Estimates, from a fitted model

# ML-estimated Debye temperature θ_D [K]; ML-estimated melting point [K]; ML-estimated rigidity modulus [GPa]
Fe2TlTe2 = 155 1023 15.1
Nb0.83Co2.17 = 439 1609 90
TbPt2In = 212 1878 41.7
Co3Zn2As2O2 = 291 1276 48.7
Re3Ge6.19Si0.81 = 432 1588 118
Ga2Ag = 227 562 21.6
BaRh2Ge2 = 261 1628 42.6
Mo5Sn1.78Sb1.22 (I4/mcm) = 338 1792 83
ErLi = 191 965 14.0
Co3GeN (Pm-3m) = 369 1248 82
Ag3Hf6H4N4 = 337 1738 78
V2N = 675 2359 139
CdCs2S2 = 150 1063 9.1
NaAgZrAs3 (Cmcm) = 233 1175 26.8
Si4Tc = 649 1646 121
RhInMn2 = 300 1576 55
Mo3In7 = 273 1302 55
IrNdBaS4 = 256 1689 32.4
Pt3Ta5 = 283 2582 100
Hf2SbC = 318 2632 84
In0.92Pb0.08 = 112 403 7.5
DySb2P2 = 259 1184 31.2
Ho0.3Li0.7InAu2 = 174 1133 25.8
NdNi0.72Bi1.712N0.428 = 184 1290 31.3
LaRhSn3 = 235 1437 34.4
LaGaPt2 = 206 1682 32.8
Ba5Ga4Bi5 = 154 1122 19.1
CaNiMo2O8 = 389 1469 37.1
SeF6 (Im-3m) = 147 144 3.95
GdNi4P2 = 396 1618 73
FeMnS = 375 1381 53
Pd2NbAl = 216 1750 42.2